Machine-learning estimates (not calculations)

Crystal & Space group & Method & Fermi velocity v$_{F}$ (rms) [×10⁵ m/s] \\
\hline
Si$_{4}$AlAu & No. 26 & ML-DFT (r2SCAN) & 5.41 \\
Sr2Nd10Cu6Ag4Hg3 & P4/mbm & ML-DFT (r2SCAN) & 2.49 \\
AgGa$_{5}$Al$_{6}$ & No. 12 & ML-DFT (r2SCAN) & 13.0 \\
Mg$_{2}$AuZn$_{3}$ & No. 123 & ML-DFT (r2SCAN) & 12.1 \\
Zr$_{2}$Bi$_{2}$Pd$_{5}$Pt$_{5}$ & No. 123 & ML-DFT (r2SCAN) & 4.20 \\
Ca$_{2}$PtGa & No. 160 & ML-r²SCAN+rVV10 & 5.50 \\
K3Co2Cl8 & P-1 & ML-r²SCAN+U+rVV10 & 0.783 \\
Ba$_{8}$Pd$_{3}$Au & No. 166 & ML-r²SCAN+rVV10 & 3.98 \\
Mg14Ta6Cu3Pd29 & P-1 & ML-DFT (r2SCAN) & 3.40 \\
TiZnRuSn2 & I-4m2 & ML-DFT (r2SCAN) & 3.21 \\
Ca$_{2}$Au$_{4}$Pd$_{3}$Sn & No. 115 & ML-DFT (r2SCAN) & 6.21 \\
LaFeW$_{2}$ & No. 9 & ML-DFT (r2SCAN) & 2.49 \\